crystal, method, remark, electron barrier [eV]
Ge with an a-TaGaO4 overlayer, ML-r2SCAN with hybrid band edges, a learned potential made the glass; this method failed a lab check, 1.85
amorphous Ta0.7Dy0.3O2.2 on monolayer WSe2, ML-r2SCAN with hybrid band edges, a learned potential made the glass; this method failed a lab check; 4f levels left out, 0.84
Si with an a-Sn0.8Ta0.2O2.1 overlayer, ML-r2SCAN with hybrid band edges, a learned potential made the glass; this method failed a lab check, -0.82
amorphous La0.5Ti0.5O1.07N0.46 on InGaAs2, ML-r2SCAN with hybrid band edges, a learned potential made the glass; this method failed a lab check, 1.93
GaN with an a-Be0.6Hf0.4O1.4 overlayer, ML-r2SCAN with hybrid band edges, a learned potential made the glass; this method failed a lab check, 2.34
amorphous Y0.8In0.2O1.5 on 4H-SiC, ML-r2SCAN with hybrid band edges, a learned potential made the glass; this method failed a lab check, -0.79
4H-SiC with an a-Y0.7Si0.3O1.41N0.16 overlayer, ML-r2SCAN with hybrid band edges, a learned potential made the glass; this method failed a lab check, 0.93
1L MoTe2 with an a-DyNbO4 overlayer, ML-r2SCAN with hybrid band edges, a learned potential made the glass; this method failed a lab check; 4f levels left out, 1.07
4H-SiC with an a-Ta0.7Lu0.3O2.2 overlayer, ML-r2SCAN with hybrid band edges, a learned potential made the glass; this method failed a lab check, 0.36
InP with an a-Hf0.6B0.4O1.8 overlayer, ML-r2SCAN with hybrid band edges, a learned potential made the glass; this method failed a lab check, 3.18
amorphous Tm0.7La0.3O1.29N0.14 on GaN, ML-r2SCAN with hybrid band edges, a learned potential made the glass; this method failed a lab check; 4f levels left out, 1.40
amorphous Lu0.6P0.4O1.9 on GaN, ML-r2SCAN with hybrid band edges, a learned potential made the glass; this method failed a lab check, 3.14